# Surrogate-model predictions for materials that may not exist

We ran ML-r2SCAN meta-GGA on Mn3B2 [P4/mbm] and found that its ρ(300 K) is 36 μΩ-cm.
We ran ML-r2SCAN meta-GGA on Ni2TiIn [Fm-3m] and found that its ρ(300 K) is 58 μΩ-cm.
We ran ML-r2SCAN meta-GGA on Y2Se2I [C2] and found that its ρ(300 K) is 79 μΩ-cm.
When Al2Zn5Ga5 [P3m1] is calculated with ML-GGA-PBEsol, the ρ(300 K) is 9 μΩ-cm.
We ran ML-PBEsol+SOC on TcAg2Zn [Cmcm] and found that its ρ(300 K) is 25 μΩ-cm.
When La12Y3In [P4/mmm] is calculated with ML-r2SCAN meta-GGA, the ρ(300 K) is 128 μΩ-cm.
We ran ML-r2SCAN meta-GGA on ScSi6 [Cmcm] and found that its ρ(300 K) is 21 μΩ-cm.
When Hf3Se2 [I4/mmm] is calculated with ML-r2SCAN meta-GGA, the ρ(300 K) is 30 μΩ-cm.